Estimates, from a fitted model

# ML-estimated lattice constant a [ångströms]; ML-estimated Young's modulus [GPa]
NiMg intermetallic (P213) | 3.88 101
P6/mmm HoMn6Ge5.9Ga0.1 | 5.16 216
Pn-3 K5CeFe2Br10.2I1.8O24 | 10.9 33.7
Pm-3m Ag1.5S1.5Pd0.989N | 5.97 56
Cs2BaV4O12 (cesium barium vanadium oxide) (P4/mmm) | 8.1 51
Cr0.0764Fe2.608Bi0.3056O4 (chromium iron bismuth oxide) (Fd-3m) | 8.7 160
I4/mmm TbP2Pt2 | 4.04 156
R-3 Sr0.89Li3Ca0.11MnN3 | 6.17 128